## TiSiHN2F (P1)
ML-r2SCAN+rVV10 results
effective mass of a hole (m*h): 1.40 m_0

## In0.5Al0.1875Ga0.3125As/Ga0.75In0.25As heterostructure grown on InP(001)
ML-HSE06 + SOC results
remark: this method failed a lab check
valence band offset Ev(first layer) − Ev(second layer): -0.20 eV